Estimated by a model fitted to DFT

{"compound": "baddeleyite-type HfO2", "system": "Sn-Be pair (SnHf–BeHf)", "method": "estimated HSE06", "binding energy Eb (EF = Ev + Eg/2, positive = bound) [eV]": 0.24}
{"compound": "4H-SiC", "system": "I-B pair (ISi–BSi)", "method": "estimated HSE06", "remark": "shallow levels aren't counted", "acceptor ionization energy (-/0) [eV]": 2.76}